Machine-learning estimates, not calculations

Calculations on the Mn_Hf-Na_Hf pair in ferroelectric orthorhombic HfO2 with surrogate HSE06 yield a stabilization energy of the pair in Mn_Hf(0) + Na_Hf(-2) → Mn_Hf–Na_Hf(-2) of 0.84 eV.